Properties predicted by machine learning for known or invented materials (not simulated directly):

We ran ML-r²SCAN on Na3Ag3P2 (R-3m) and found that its average lattice thermal conductivity κL at 300 K without isotope scattering (Boltzmann transport equation, r2SCAN) is 1.16 W m⁻¹ K⁻¹.
We ran ML-r²SCAN on AgKZrTe3 (P21/c) (temperature: 300) and found that its average lattice thermal conductivity κL at 300 K without isotope scattering (Boltzmann transport equation, r2SCAN) is 0.72 W m⁻¹ K⁻¹.
We ran ML-r²SCAN on MgZnGe2P4 (I-4) (at 300 K) and found that its isotopically pure lattice thermal conductivity is 24.3 W m⁻¹ K⁻¹.
When YSc3Pt4Sb4 (P-43m) (temperature: 300) is calculated with ML-r²SCAN+rVV10, the average lattice thermal conductivity κL at 300 K without isotope scattering (Boltzmann transport equation, r2SCAN) is 6.7 W m⁻¹ K⁻¹.
We ran ML-r²SCAN on ZrSn(BO3)2 (P-1) (temperature: 300) and found that its average lattice thermal conductivity κL at 300 K without isotope scattering (Boltzmann transport equation, r2SCAN) is 2.12 W m⁻¹ K⁻¹.
When ordered Cd0.5Zn0.5Se (P-4m2) (evaluated at temperature T = 300 K) is calculated with ML-r²SCAN+rVV10, the isotopically pure lattice thermal conductivity is 7.0 W m⁻¹ K⁻¹.
We ran ML-r²SCAN on Li4AlCr2CoO8 (P21/m) (evaluated at temperature T = 300 K) and found that its isotopically pure lattice thermal conductivity is 16.7 W m⁻¹ K⁻¹.
We ran ML-r²SCAN on lanthanum sulfide (R-3c) (evaluated at temperature T = 300 K) and found that its isotopically pure lattice thermal conductivity is 3.5 W m⁻¹ K⁻¹.